Estimates from a network trained on simulations for materials that may not exist (not first-principles results).

Within ML-HSE, a (110) slab of ScWO4 in P-1 (from the bulk band edges) is found to have a valence band maximum below the vacuum level of 5.47 eV.
A (001) slab of Bi2Pd3O8 in C2/m (from the bulk band edges) was studied in ML-r²SCAN, where its valence band maximum below the vacuum level equals 4.76 eV.
Within ML-r²SCAN+U, the (001) surface of Cr2Si(V2O7)2 in C2/c (from the bulk band edges) is found to have a valence band maximum below the vacuum level of 6.38 eV.
A (110) slab of magnesium tetraphosphide in P41212 (from the bulk band edges) was studied in ML-HSE, where its valence band maximum below the vacuum level equals 5.59 eV.
A (100) slab of Ba2V2Ge3N2O10 in P-1 (from the bulk band edges) was studied in ML-r²SCAN, where its valence band maximum below the vacuum level equals 6.38 eV.
Within ML-r²SCAN+rVV10, a (20-1) slab of Tm2GeTe4 in C2/m (from the bulk band edges) (remark: 4f levels left out) is found to have a valence band maximum below the vacuum level of 5.01 eV.
A (001) slab of iron(III) niobate in C2/m (from the bulk band edges) was studied in ML-HSE, where its valence band maximum below the vacuum level equals 7.67 eV.
The (111) surface of RbLaTiO4 in P4/nmm (from the bulk band edges) was studied in ML-r²SCAN, where its valence band maximum below the vacuum level equals 4.67 eV.
Within ML-r²SCAN, a (121) slab of mercurous sulfate in P2/c (from the bulk band edges) is found to have a valence band maximum below the vacuum level of 7.00 eV.
The (111) surface of CuO in C2/c (from the bulk band edges) was studied in ML-HSE, where its valence band maximum below the vacuum level equals 6.35 eV.
Within ML-HSE, a (010) slab of ZnBeS2 in Pna21 (from the bulk band edges) is found to have a valence band maximum below the vacuum level of 6.91 eV.
A (010) slab of scandium oxide in Pna21 (from the bulk band edges) was studied in ML-r²SCAN, where its valence band maximum below the vacuum level equals 6.86 eV.